Crystal	Theory	Remark	ε_s
amorphous Al95Ba5 oxynitride with 50% N	ML-r2SCAN	a learned potential made the glass	10
amorphous Y57Ge30Zr13 oxide	ML-r2SCAN	a learned potential made the glass	16